Output of a DFT surrogate for possibly hypothetical materials (not first-principles results).

Calculations on BaHf₇Ta₇Os₇ in Fmm2 with ML-r2SCAN+rVV10 yield a magnetic moment of 0.000 μB per atom.

Calculations on EuNi₂P₂ in P4̄2₁m with ML-DFT (r2SCAN) yield a magnetic moment of 0.000 μB per atom.

With ML-r2SCAN+D4, we obtain for Sc₂MnAg₂CCl₈O₂ in Cm a magnetic moment of 0.000 μB per atom.

With ML-DFT (r2SCAN), we obtain for Rh5Al2 in Cccm a magnetic moment of 0.000 μB per atom.